Formula  Space group  Case  Theory  Remark  (0/+) charge transition level above the VBM [eV]
BP (boron phosphide)  P6_3mc, No. 186  substitutional C impurity at the B site  ML-DD-RSH-CAM  further charges may be stable  1.53
CaWO4 (calcium tungstate)  P2_1/c, No. 14  substitutional Ti impurity at the Ca site  ML-r2SCAN with HSE06 band edges  further charges may be stable  4.07